Rough figures, taken from calculations and perturbed at random.

As for the interface of β-(AlₓGa₁₋ₓ)₂O₃ (x = 0.125) with β-AlInₓGa₁₋ₓO₃ (x = 0.25) grown on β-AlIn₀.₂₅Ga₀.₇₅O₃(2̄01) (remark: this method failed a lab check: barrier for holes), the valence band offset ΔEv (positive if lower in β-AlIn₀.₂₅Ga₀.₇₅O₃) with approximate dielectric-dependent hybrid with spin–orbit coupling comes out at about -0.03 eV.
The valence band offset ΔEv (positive if lower in In₀.₈₇₅Ga₀.₁₂₅P) for InAs0.4375P0.5625/In0.875Ga0.125P on InP(110), according to approximate HSE06 with spin–orbit coupling, is about 0.10 eV.
Modelling the interface of InₓGa₁₋ₓN (x = 0.0625) with AlₓGa₁₋ₓN (x = 0.5) grown on GaN(0001) (remark: this method failed a lab check: barrier for holes) with approximate HSE06 with spin–orbit coupling, one finds that the valence band offset ΔEv (positive if lower in Al₀.₅Ga₀.₅N) is 0.4 eV.
[approximate dielectric-dependent hybrid with spin–orbit coupling] The valence band offset ΔEv (positive if lower in β-Ga₂O₃) for the interface of β-Al₀.₂₅In₀.₂₅Ga₁.₅O₃ with β-Ga₂O₃ grown on β-Al₀.₂₅In₀.₂₅Ga₁.₅O₃(010) (remark: this method failed a lab check: barrier for holes) is -0.1 eV.
Our approximate HSE06 with spin–orbit coupling estimate of the valence band offset ΔEv (positive if lower in In₀.₃₁₂₅Al₀.₆₈₇₅Sb) for the interface of AlₓGa₁₋ₓSb (x = 0.875) with InₓAl₁₋ₓSb (x = 0.3125) grown on InAs₀.₆₈₇₅Sb₀.₃₁₂₅(001) is 0.03 eV.
